A fitted model's guesses (not simulated directly).

an ML model of a dielectric-dependent hybrid+SOC run on Pb0.5Sr0.5HfO3/KNb0.5Ta0.5O3 heterojunction, pseudomorphic on Ba0.5Pb0.5TiO3(001) (remark: this method failed a lab check) finished: hole barrier from the first layer into the second = 1.0 eV
an ML model of a dielectric-dependent hybrid+SOC run on PbHfO3/Sr0.5Ca0.5Zr0.75Ti0.25O3 on PbHfO3(001) (remark: this method failed a lab check) finished: hole barrier from the first layer into the second = 1.1 eV